Rough figures, taken from calculations and perturbed at random.

System: a F-on-O substitution next to a Ga-on-Zr substitution (F_O–Ga_Zr) in m-zirconium(IV) oxide; functional: approximate HSE06; binding energy (positive if they attract) (between neutral defects): 4.97 eV.
The work of separation for P63/mmc Zn(0001) on C2/c Ta6S(001), according to approximate r²SCAN+rVV10, is 3.33 J/m².
Modelling the orthorhombic Si2N2O(110)/orthorhombic AlGaN2(010) [wurtzite (10-10)] heterojunction with approximate r²SCAN+rVV10 with HSE06 band edges, one finds that the valence offset (film less substrate) is about 0.15 eV.
According to approximate HSE06, the transition level above valence band (-3/-4) for a missing Hf atom next to a missing O atom (V_Hf–V_O) in o-hafnium(IV) oxide (Pca2_1, orthorhombic) (remark: v_Hf–v_O(-4) may not be converged) equals 5.44 eV.
For Hf on Al's site next to a vacancy of O in θ-Al2O3 (C2/m) (remark: Hf_Al–v_O(+3) has rearranged away from the named sites), approximate r²SCAN gives the binding energy (positive if they attract) (Hf_Al(+1) + v_O(+2) → Hf_Al–v_O(+3)) as -0.53 eV.
The approximate r²SCAN transition level above valence band (+1/0) for B on C's site next to N on C's site in 4H-SiC (P63mc) is -0.13 eV.
With approximate r²SCAN, the upper bound on the migration barrier (in all three dimensions) for Pt migration by the vacancy mechanism in Ti (P63/mmc, hcp, on Ti's site, paired with a vacancy of Ti) is about 1.2 eV.
For reference, the approximate HSE06 binding energy (positive if they attract) (between neutral defects) for a N-on-C substitution next to O at an interstitial site (N_C–O_i) in 4H-carborundum is about 0.6 eV.
The approximate r²SCAN number for the partition energy (inside AlN less inside GaN) of substitutional As on the N site at the AlN/GaN(0001) interface (2.85×10¹⁴/cm²) is about 1.76 eV.
With the approximate HSE06 functional, the transition level below conduction band (+2/+1) for an O self-interstitial next to an O self-interstitial (O_i–O_i) in m-hafnium(IV) oxide works out to 4.4 eV.
Modelling the MgF2(110)/In(101) interface with approximate r²SCAN+rVV10 with HSE06 band edges, one finds that the electron barrier is about 2.90 eV.
The approximate r²SCAN value of the partition energy (inside Al0.25Ga0.75As less inside GaAs) for substitutional Se on the As site at the Al0.25Ga0.75As/GaAs(001) interface (1.56×10¹⁴/cm²) is about 0.00 eV.
Turning to Ga for Si in plane 3 (site 3, with 4 Si as neighbours) at a contact of amorphous Ni0.50Si0.50 on Si, sample 4, the approximate r²SCAN (VASP, unrelaxed, k points: 4) shift of the electron barrier amounts to about 0.20 eV.
